At the ML-r²SCAN+U level, Ge3(PO4)F3 (R3) (remark: without LO-TO splitting) shows a top optical phonon of 1038 cm⁻¹.
At the ML-r²SCAN+rVV10 with HSE06 band edges level, a Cu(001) coating on NaF(110) shows an electron barrier of 3.41 eV.
At the ML-r2SCAN meta-GGA level, amorphous Si74Hf26 oxide (remark: a learned potential made the glass) shows a static dielectric constant of 5.90.
At the ML-r²SCAN+rVV10 level, amorphous Zn45Hf28Al27 oxide (remark: a learned potential made the glass) shows a Young's modulus of 119 GPa.
At the ML-r2SCAN meta-GGA level, Sn4Au3Li (P63mc, #186) shows a shear modulus of 20.2 GPa.
According to ML-r²SCAN+rVV10 with HSE06 band edges, AsS2(100) [P21] with a Mo5Si3(101) [I4/mcm] overlayer (remark: this method failed a lab check) has an electron barrier of 1.06 eV.
At the ML-HSE06 hybrid DFT level, amorphous As67La33 oxynitride with 20% N (remark: a learned potential made the glass) shows a predicted gap with tail states of 3.83 eV.
According to ML-r2SCAN meta-GGA, ScTaPt2Cu2Al2 (P-4m2) has an energy of formation of -0.70 eV per atom.
At the ML-r²SCAN with HSE06 band edges level, Al on Si's site in Cd2Si2AsP3 (C2) (remark: further charges may be stable) shows a transition level above valence band (0/-1) of 0.01 eV.
According to an ML model of a dielectric-dependent hybrid+SOC, the YInO3/SrZrxSn1−xO3 (x = 0.5) interface grown on AgNbO3(001) (remark: this method failed a lab check) has a hole barrier from the first layer into the second of 0.91 eV.
At the ML-r²SCAN+rVV10 level, melt-quenched amorphous Se45As38Ag17 (remark: a learned potential made the glass) shows a density of 5.43 g/cm³.
At the ML-r²SCAN+rVV10 with HSE06 band edges level, Si_Ga in GaSr2SiN (P21/m, #11) (remark: further charges may be stable) shows a transition level above valence band (+1/0) of 0.44 eV.
According to ML-r²SCAN+U, Al2MnCaO6 (P3112, #151) has an energy of formation of -2.98 eV per atom.
According to ML-HSE06 hybrid DFT, an ordered Mg0.8Zn0.2S(11-20) slab (P3m1, #156) (from the bulk band edges) has an ionization potential of 6.82 eV.
According to ML-r²SCAN+rVV10, Cs5Sb4Te2S8 (C2/m, #12) has a mean electron mass of 0.81 electron masses.
According to ML-r2SCAN meta-GGA, ScNaSiO4 (C2/c, #15) has an electronic permittivity by r2SCAN of 3.08.
At the ML-r²SCAN+rVV10 level, In(101) on AlF3(11−20) (rhombohedral trifluoride structure) (remark: this method failed a lab check) shows a work of separation of 0.21 J/m².
At the ML-r2SCAN meta-GGA level, a film of TaIr on Ga2AsSb(001) shows an interface energy of 1.12 J/m².
At the ML-r2SCAN meta-GGA level, Au-doped Al at 850 K shows a free energy of segregation to grain boundaries of -0.43 eV.
At the ML-r2SCAN meta-GGA level, melt-quenched amorphous Al2O3-doped SiO2 (14.3 mol% Al2O3) (remark: a learned potential made the glass) shows a predicted gap with tail states of 4.91 eV.
At the ML-r2SCAN meta-GGA level, Ba4N2HBr (Pca21, #29) shows a hole mass of 5.1 m_e.
According to ML-r²SCAN+rVV10 with HSE06 band edges, As on S's site in InS (R3m) (in the growth that favours it most) (remark: further charges may be stable) has a formation energy with Fermi level in mid gap of 1.00 eV.
At the ML-r²SCAN+rVV10 level, C10H12ClNO (P-1, #2) shows an energy of formation of -0.17 eV per atom.
According to ML-r²SCAN+rVV10, LiOH(001) [P4/nmm]/OsP2(010) [Pnnm] (remark: this method failed a lab check) has a work of separation of 0.20 J/m².